Estimates, from a fitted model

For each compound: ML-estimated volume per atom V₀ [Å³]; ML-estimated coefficient of linear thermal expansion [10⁻⁶ K⁻¹]; ML-estimated Young modulus [gigapascals]
Na2Rb2TeO5 | 15.8, 25, 66
CrAlNi2 | 12.1, 14, 170
Zn0.17Mn0.83Ga2Se4 | 25, 9, 55
BiH24Cl3N24O6 | 10.3, 30, 18.6
MgCd2Hg2Te5 | 33, 5.0, 36.4
ErAl3Si (space group Pm-3m, no. 221) | 18.6, 14, 113
Ta2Mn9Ga3B3O23 | 11.1, 8, 141
BS3Sc | 19.0, 9, 77